# Estimates from a network trained on simulations

## amorphous Si43Al36Mg21 oxide
ML-r2SCAN meta-GGA results
remark: a learned potential made the glass
ΔE_form: -2.99 eV atom⁻¹

## Al2InP3 (space group Cc), neutral P monovacancy (V_P), P-rich regime
ML-r2SCAN meta-GGA results
formation energy E_f: 3.80 eV